# Predictions of a model fitted to DFT for possibly hypothetical materials (not simulated directly)

According to ML-r²SCAN+rVV10 shifted to the HSE06 gap, CoGa6H16 (P-1) has a direct absorption onset at α = 10 μm⁻¹ of 3.98 eV.

At the ML-r²SCAN level, SrLa6Ir5Rh5 (I4mm) shows a bulk modulus B of 107 GPa.